Estimates for ideal, clean interfaces

Formula & Functional & Remark & Result \\
\hline
I4/m Ti4O5(101) on P63/mmc Zr(0001) & ML-r2SCAN+rVV10 & - & interface separation energy 3.29 J m⁻² \\
P-6m2 NbN(10-11) on Pm-3m HoTl(100) & ML-r2SCAN+rVV10 & - & interface separation energy 3.39 J m⁻² \\
Dy(10-10) on top of Co₂MnAl(100) & ML-r2SCAN+rVV10 & - & interface separation energy 3.38 J m⁻² \\
rock salt-structured TiC(001) with a Ce(001) overlayer & ML-r2SCAN+rVV10 & this method has passed no lab check, and failed one on pairs that react & work of interfacial separation per unit area 2.36 J m⁻² \\
Y(0001) on MgB2(10−11) (aluminium diboride structure) & ML-r2SCAN+rVV10 & this method has passed no lab check, and failed one on pairs that react & work of interfacial separation per unit area 2.79 J m⁻² \\
PdGe(011) on top of Cu(111) & ML-r2SCAN+rVV10 & - & interface separation energy 2.42 J m⁻² \\
Pt(100) on top of BiOCl(001) & ML-r2SCAN+rVV10 & this method failed a lab check: work of separation & interface separation energy 0.7 J m⁻² \\
HoTl(111) on top of monoclinic ZrO₂(110) & ML-r2SCAN+rVV10 & this method failed a lab check: work of separation & interface separation energy 1.84 J m⁻² \\
CrB-structured NbB(010) with a Pd(111) overlayer & ML-r2SCAN+rVV10 & this method has passed no lab check, and failed one on pairs that react & work of interfacial separation per unit area 4.94 J m⁻² \\
Nb₂AlC(0001) on top of PtCoO₂(01-12) & ML-r2SCAN+rVV10 & - & interface separation energy 4.29 J m⁻² \\
Fm-3m Ir2P(110) on P-62m TaN(11-20) & ML-r2SCAN+rVV10 & - & interface separation energy 2 J m⁻² \\
LaMg₃(100) on top of Pd₂Si(10-10) & ML-r2SCAN+rVV10 & - & interface separation energy 2.96 J m⁻² \\
P4/mmm CuAu(110) on P6/mmm LaZn5(10-10) & ML-r2SCAN+rVV10 & - & interface separation energy 2.71 J m⁻² \\
Pn-3m SiC2N4(100) on Imm2 SrSi6N8(100) & ML-r2SCAN+rVV10 & - & interface separation energy 1.75 J m⁻² \\
hexagonal YSi₂(11-20) on top of ScPt₃(110) & ML-r2SCAN+rVV10 & - & interface separation energy 3.75 J m⁻² \\
Zr₃AlN(001) on top of PdAs₂(100) & ML-r2SCAN+rVV10 & - & interface separation energy 2.95 J m⁻² \\
MnP-structured NiSi(011) with a Pt₃Sn(111) overlayer & ML-r2SCAN+rVV10 & this method has passed no lab check, and failed one on pairs that react & work of interfacial separation per unit area 3.18 J m⁻² \\
Al(111) on top of Be(10-11) & ML-r2SCAN+rVV10 & - & interface separation energy 2.14 J m⁻² \\
Al₅C₃N(0001) on top of Ge(111) & ML-r2SCAN+rVV10 & - & interface separation energy 0.93 J m⁻² \\
P63/mmc PtSb(10-11) on Fm-3m Co(111) & ML-r2SCAN+rVV10 & - & interface separation energy 2.9 J m⁻² \\
P63/mmc Nb2AlC(0001) on P-62m CaAgP(10-10) & ML-r2SCAN+rVV10 & this method failed a lab check: work of separation & interface separation energy 3.41 J m⁻² \\
A15 W(100) on top of TiSi₂(010) (Cmcm) & ML-r2SCAN+rVV10 & - & interface separation energy 5.64 J m⁻² \\
Cu₆Sn₅(110) on top of Cu₂SiSe₃(010) & ML-r2SCAN+rVV10 & this method failed a lab check: work of separation & interface separation energy 0.95 J m⁻² \\
WC(10-10) on top of NbAs(001) & ML-r2SCAN+rVV10 & - & interface separation energy 5.07 J m⁻² \\
ThIr₅(10-10) on top of FeAs₂(001) & ML-r2SCAN+rVV10 & this method failed a lab check: work of separation & interface separation energy 3.38 J m⁻² \\
Mo₅Ge₃(110) on top of NbGa₃(101) & ML-r2SCAN+rVV10 & - & interface separation energy 3.54 J m⁻² \\
CaAg(010) on top of Pt₂Si(101) & ML-r2SCAN+rVV10 & - & interface separation energy 2.31 J m⁻² \\
Sb₂Te(0001) on top of NiSb(10-11) & ML-r2SCAN+rVV10 & - & interface separation energy 1.14 J m⁻² \\
P63/m Nb3Se4(10-10) on Pm-3m MgPd(110) & ML-r2SCAN+rVV10 & - & interface separation energy 1.25 J m⁻² \\
Bi(01-12) on top of SrNb₄O₆(001) & ML-r2SCAN+rVV10 & - & interface separation energy 0.84 J m⁻² \\
Nb₃Si₂(100) on top of NbTe₄(100) & ML-r2SCAN+rVV10 & - & interface separation energy 2.19 J m⁻² \\
CdZnTe₂(001) [zincblende (100)] on top of B₆P(10-11) & ML-r2SCAN+rVV10 & - & interface separation energy 1.1 J m⁻² \\